| Crystal | Space group | System | Theory | Remark | Ionization potential [eV] |
|---|---|---|---|---|---|
| SrDy2Nb2Zn3O12 | Cmc21 | (110) surface, from the bulk band edges | ML-DFT (r2SCAN) | 4f levels left out | 6.06 |
| BiIrS | P2$_1$3 | (100) facet, from the bulk band edges | ML-DFT (r2SCAN) | - | 4.99 |
| zinc carbodiimide (ZnCN$_2$) | P2$_1$/c | (100) facet, from the bulk band edges | ML-r²SCAN+rVV10 | - | 6.08 |
| Ni$_2$O$_6$SrTe | R3 | (10$\bar{1}$7) facet, from the bulk band edges | ML-hybrid DFT (HSE06) | - | 6.52 |
| CaCl$_4$Cu | Cm | (110) facet, from the bulk band edges | ML-hybrid DFT (HSE06) | - | 8.25 |
| FeLiO$_6$Sr$_3$ | R$\bar{3}$c | (01$\bar{1}$2) facet, from the bulk band edges | ML-r²SCAN+U | - | 3.45 |
| BaRaGe2Sb4 | P63mc | (11-20) surface, from the bulk band edges | ML-r²SCAN+rVV10 | - | 3.71 |
| H$_7$K$_2$O$_9$P$_3$ | P$\bar{1}$ | (11$\bar{3}$) facet, from the bulk band edges | ML-hybrid DFT (HSE06) | - | 8.12 |